Surrogate-model predictions

diamond, single Na interstitial paired with a single N atom replacing C at nearest-neighbour distance
functional: surrogate HSE06
binding energy (Fermi level at the conduction band's bottom): 2.7 eV

BeO (space group P63mc), interstitial Ta diffusion, wurtzite, charge +2
functional: estimated HSE06
migration barrier: 2.06 eV

wurtzite AlN, Si_N-V_N complex
functional: ML-predicted HSE06
binding energy in the neutral charge state: 2.97 eV

ceria (CeO2) (space group Fm-3m), complex of Ga substituting for Ce and substitutional Sc on the Ce sublattice
functional: ML-HSE06
binding energy (attraction positive) for Ga_Ce(-1) + Sc_Ce(+1) → Ga_Ce–Sc_Ce(0): 0.89 eV